# Values estimated by a neural network for materials that may not exist (not simulated directly)

ML-r2SCAN+SOC run on RhSbAs (P2_1/c) finished: valence spin splitting coefficient α = 0.000 eV Å